Machine-learning estimates, not calculations

surrogate r2SCAN gives migration of the Mo interstitial in tin(IV) oxide [P4₂/mnm, No. 136] (rutile, 1+ charge state) a migration barrier of 0.96 eV.
ML-estimated r2SCAN gives migration of the H interstitial in tungsten(IV) selenide [P6₃/mmc, No. 194] (bulk 2H, 1- charge state) a migration barrier of 0.87 eV.
ML-predicted r2SCAN predicts that diffusion of Ga-site K via Ga vacancies in gallium sesquioxide [C2/m, No. 12] (β-phase, 5- charge state) has a migration barrier of 2.29 eV.
ML-predicted HSE06 predicts that Se migration by the interstitial mechanism in SrTiO3 [I4/mcm] (tetragonal, charge +4) has a migration barrier of 2.05 eV.
ML-r2SCAN gives migration of the Pd interstitial in zinc telluride (2+ charge state) a migration barrier of 0.65 eV.
ML-r2SCAN gives B migration by the interstitial mechanism in Cu2O [Pn-3m] (cuprite, charge +3) a migration barrier of 0.89 eV.
ML-predicted r2SCAN gives diffusion of O-site I via O vacancies in zirconium(IV) oxide [P2₁/c, No. 14] (monoclinic, 1+ charge state) a migration barrier of 2.95 eV.
surrogate HSE06 predicts that F migration by the vacancy mechanism in Si [Fd-3m] (diamond-cubic, on Si's site, paired with a vacancy of Si, charge 0) has a migration barrier of 2.29 eV.
ML-estimated r2SCAN gives migration of the Co interstitial in carborundum [P6₃mc, No. 186] (4H, 2+ charge state) a migration barrier of 2.36 eV.
ML-HSE06 predicts that Be migration by the interstitial mechanism in AlAs [F-43m] (zinc-blende, charge +2) has a migration barrier of 0.5 eV.
ML-estimated HSE06 predicts that migration of the S interstitial in zirconium(IV) silicate [I4₁/amd, No. 141] (zircon-type, neutral charge state) has a migration barrier of 0.52 eV.
surrogate r2SCAN gives diffusion of Al-site Ta via Al vacancies in aluminum(III) oxide [R3̄c, No. 167] (corundum, 3- charge state) a migration barrier of 2.78 eV.
surrogate r2SCAN gives migration of the Pt interstitial in yttrium oxide fluoride [R3̄m, No. 166] (rhombohedral, 1+ charge state) a migration barrier of 1.71 eV.
surrogate r2SCAN gives migration of the Co interstitial in germanium(IV) oxide [P4₂/mnm, No. 136] (rutile, 2+ charge state) a migration barrier of 0.51 eV.
ML-r2SCAN gives migration of the Ga interstitial in zinc monosulfide [F4̄3m, No. 216] (zinc-blende, 3+ charge state) a migration barrier of 1.35 eV.
surrogate HSE06 gives migration of the P interstitial in diindium trioxide [Ia3̄, No. 206] (bixbyite, 1+ charge state) a migration barrier of 1.45 eV.
ML-estimated r2SCAN predicts that diffusion of C-site O via C vacancies in carbon [Fd3̄m, No. 227] (diamond-cubic, 2+ charge state) has a migration barrier of 6.34 eV.
surrogate r2SCAN gives migration of the Ta interstitial in tin(II) oxide [P4/nmm, No. 129] (tetragonal, 3+ charge state) a migration barrier of 1.19 eV.
ML-estimated r2SCAN gives diffusion of B-site Re via B vacancies in boron nitride [F4̄3m, No. 216] (zinc-blende, 1- charge state) a migration barrier of 3.96 eV.
ML-estimated HSE06 gives migration of the Re interstitial in trisilicon tetranitride [P6₃/m, No. 176] (β-phase, 1+ charge state) a migration barrier of 1.01 eV.
ML-predicted r2SCAN gives migration of the Li interstitial in tungsten(IV) sulfide [P6₃/mmc, No. 194] (bulk 2H, 1+ charge state) a migration barrier of 0.62 eV.
ML-predicted r2SCAN predicts that migration of the B interstitial in yttrium(III) fluoride [Pnma, No. 62] (orthorhombic, 3+ charge state) has a migration barrier of 1.07 eV.
surrogate r2SCAN predicts that migration of the Sn interstitial in titanium(IV) oxide [P4₂/mnm, No. 136] (rutile, neutral charge state) has a migration barrier of 1.18 eV.
surrogate r2SCAN gives Cr migration by the interstitial mechanism in MgO [Fm-3m] (rock-salt, charge 0) a migration barrier of 0.47 eV.
estimated r2SCAN gives diffusion of Ge-site W via Ge vacancies in germanium (neutral charge state) a migration barrier of 1.77 eV.
ML-r2SCAN gives diffusion of Be-site Re via Be vacancies in beryllium monoxide [P6₃mc, No. 186] (wurtzite, 1+ charge state) a migration barrier of 2.8 eV.
ML-predicted r2SCAN gives migration of the W interstitial in zinc monoselenide (2+ charge state) a migration barrier of 1.02 eV.
ML-estimated HSE06 gives migration of the Ni interstitial in zinc monoxide (3+ charge state) a migration barrier of 0.9 eV.
ML-r2SCAN predicts that diffusion of O-site P via O vacancies in hafnium(IV) silicate [I4₁/amd, No. 141] (zircon-type, 1- charge state) has a migration barrier of 3.93 eV.
estimated r2SCAN gives migration of the S interstitial in gallium monoarsenide (1+ charge state) a migration barrier of 1.04 eV.
ML-predicted r2SCAN predicts that Br migration by the vacancy mechanism in AlN [P63mc] (wurtzite, on N's site, paired with a vacancy of N, charge +1) has a migration barrier of 4.86 eV.
ML-HSE06 predicts that migration of the N interstitial in hafnium(IV) oxide [P2₁/c, No. 14] (monoclinic, 1- charge state) has a migration barrier of 2.1 eV.